Machine-learning estimates, not calculations

| compound | method | remark | result |
|---|---|---|---|
| rhombohedral RbSmO<sub>2</sub> (10-14) covered by scheelite CaWO<sub>4</sub> (001) | surrogate r2SCAN+rVV10 | - | work of separation (WoS) 0.76 J m-2 |
| cubic InAs (110) covered by hexagonal WN (10-12) | surrogate r2SCAN+rVV10 | this method failed a lab check: work of separation | work of separation (WoS) 2.27 J m-2 |
| I41/amd YSi2(103) on R-3m Ti5Al2C3(0001) | surrogate r2SCAN+rVV10 | - | work of separation (WoS) 3.6 J m-2 |
| fcc Ag (110) covered by L10 NbIr (110) | surrogate r2SCAN+rVV10 | - | work of separation (WoS) 2.81 J m-2 |
| interface between Sr (111) and fluorite-type BaF<sub>2</sub> (110) | surrogate r2SCAN+rVV10 | this method failed a lab check: a work of adhesion's change between two substrates | interfacial cleavage energy 0.49 J m-2 |
| monoclinic ZnV<sub>2</sub>O<sub>6</sub> (001) covered by cubic TaC (100) | surrogate r2SCAN+rVV10 | this method failed a lab check: work of separation | work of separation (WoS) 1.76 J m-2 |
| L10 NbIr (110) covered by cubic TbHg (100) | surrogate r2SCAN+rVV10 | - | work of separation (WoS) 3.5 J m-2 |
| hexagonal ScTe (10-13) covered by delafossite PtCoO<sub>2</sub> (0001) | surrogate r2SCAN+rVV10 | - | work of separation (WoS) 4.42 J m-2 |
| P-6m2 WN(10-10) on P-3m1 AgScSe2(10-10) | surrogate r2SCAN+rVV10 | this method failed a lab check: work of separation | work of separation (WoS) 0.43 J m-2 |
| fcc Ni (111) covered by monoclinic Ni<sub>3</sub>Sn<sub>4</sub> (100) | surrogate r2SCAN+rVV10 | - | work of separation (WoS) 3.11 J m-2 |
| TiO<sub>2</sub> (100) [P4<sub>2</sub>/mnm] covered by rock-salt NaI (100) | surrogate r2SCAN+rVV10 | - | work of separation (WoS) 0.42 J m-2 |
| Pnma Pt3Ge2(001) on P63mc ZnS(10-10) [4H polytype] | surrogate r2SCAN+rVV10 | this method failed a lab check: work of separation | work of separation (WoS) 0.94 J m-2 |
| Pnma BaSi2O5(100) on Pnma GeSe(100) | surrogate r2SCAN+rVV10 | - | work of separation (WoS) 0.38 J m-2 |
| interface between Re (0001) and MnP-type PtSi (011) | surrogate r2SCAN+rVV10 | this method has passed no lab check, and failed one on pairs that react | interfacial cleavage energy 3.4 J m-2 |
| Pnma TiB(001) on F-43m GaN(100) | surrogate r2SCAN+rVV10 | this method failed a lab check: work of separation | work of separation (WoS) 5.16 J m-2 |
| P63/mmc PtSb(10-10) on Pm-3m MgAg(110) | surrogate r2SCAN+rVV10 | - | work of separation (WoS) 1.62 J m-2 |
| orthorhombic Ru<sub>4</sub>Si<sub>3</sub> (010) covered by trigonal Ti<sub>6</sub>O (0001) | surrogate r2SCAN+rVV10 | - | work of separation (WoS) 5.15 J m-2 |
| CsCl-type TmTl (111) covered by hexagonal HfB<sub>2</sub> (11-20) | surrogate r2SCAN+rVV10 | - | work of separation (WoS) 2.85 J m-2 |
| orthorhombic Bi<sub>2</sub>O<sub>2</sub>S (110) covered by tetragonal PbTiO<sub>3</sub> (100) | surrogate r2SCAN+rVV10 | - | work of separation (WoS) 0.99 J m-2 |
| interface between Cu (001) and rutile-type IrO<sub>2</sub> (100) | surrogate r2SCAN+rVV10 | this method has passed no lab check, and failed one on pairs that react | interfacial cleavage energy 2.64 J m-2 |
| palmierite-type Ba<sub>3</sub>P<sub>2</sub>O<sub>8</sub> (0001) covered by B2 TbMg (111) | surrogate r2SCAN+rVV10 | this method failed a lab check: work of separation | work of separation (WoS) 1.17 J m-2 |
| cubic BaNbO<sub>3</sub> (100) covered by cubic LaH<sub>2</sub> (111) | surrogate r2SCAN+rVV10 | - | work of separation (WoS) 1.5 J m-2 |
| P63cm YInO3(10-10) on Pnnm RuAs2(101) | surrogate r2SCAN+rVV10 | - | work of separation (WoS) 1.49 J m-2 |
| Pm-3m LaSn3(110) on P63/mmc Zr(0001) | surrogate r2SCAN+rVV10 | - | work of separation (WoS) 2.67 J m-2 |